Calculated results with some random noise added

We ran approximate HSE06 on Sr substituting for Hf as a nearest neighbour of Ta on the Hf sublattice in HfO2 in Pca21 (remark: the host may rearrange around Sr_Hf–Ta_Hf(+2); the host may rearrange around Sr_Hf(+1)) and found that its binding energy (positive if they attract) (Sr_Hf(+1) + Ta_Hf(+1) → Sr_Hf–Ta_Hf(+2)) is -0.35 eV.